formula  method  remark  Schottky barrier height for electrons [eV]
ZrIr3 deposited on ZnO(000-1)  ML-r2SCAN with HSE06 band edges  this method failed a lab check  0.2
OsB2 on Si(001), with segregated Sc  ML-r2SCAN with HSE06 band edges  this method failed a lab check  0.4
ZrCr2 deposited on AlN(0001)  ML-r2SCAN with HSE06 band edges  this method failed a lab check  2.9
Fe deposited on BeTe(110)  ML-r2SCAN with HSE06 band edges  this method failed a lab check  1.6
W deposited on 3C-SiC(001)  ML-r2SCAN with HSE06 band edges  this method failed a lab check  0.5
ScNi deposited on H-terminated diamond(001)  ML-r2SCAN with HSE06 band edges  this method failed a lab check  4.0
V3Ir deposited on Ge(110)  ML-r2SCAN with HSE06 band edges  this method failed a lab check  0.6
Mo3Os deposited on Ge(110)  ML-r2SCAN with HSE06 band edges  this method failed a lab check  0.6